Output of a DFT surrogate for possibly hypothetical materials (not calculations).

potassium barium tin telluride K2BaSnTe4 (space group I-42m) / ML-r2SCAN+rVV10 shifted to the HSE06 gap / refractive index at 589 nm (along c) 3.0
Sc-Ni-Os compound Sc2NiOs3 (space group R-3m) / ML-r2SCAN / plasmonic quality −ε1/ε2 at 633 nm 0.3
Ag2SiS3(001)/KZnF3(100) interface / ML-r2SCAN+rVV10 / interface dipole -0.1 eV
ruthenium germanide Ru2Ge3 (space group P-4c2) / ML-r2SCAN / reflectance below the gap 0.44
Ca2Au4Al3Ga (space group P-4m2) / ML-r2SCAN / elastic constant (C11) 125 GPa
Co8Ge7SbN16 (space group P-1) / ML-r2SCAN and HSE06 / electronic polarisability 39 Å³ per formula unit
tantalum niobium sulfide TaNb2S6 (space group C2/m) / ML-r2SCAN+rVV10 / resistivity times mean free path along worst axis 140 ×10⁻¹⁶ Ω m²
ordered ZnSnAs1.5P0.5 (space group C2) / ML-r2SCAN+rVV10 shifted to the HSE06 gap / refractive index at long wavelengths 3.4